# Machine-learning estimates for possibly hypothetical materials

* CuNiS2 (Cm), (20-1) surface: ML-DFT (r2SCAN) surface energy σ 0.48 J m⁻²
* (30-2)-oriented Na2Sr4(O2)5 surface (No. 14): ML-DFT (r2SCAN) surface energy σ 0.52 J m⁻²
* (1-11)-oriented TlAuGe6 surface (No. 1): ML-r2SCAN+rVV10 surface energy σ 0.81 J m⁻²
* (010)-oriented Zn9InSn2 surface (No. 63): ML-DFT-PBEsol surface energy σ 0.56 J m⁻²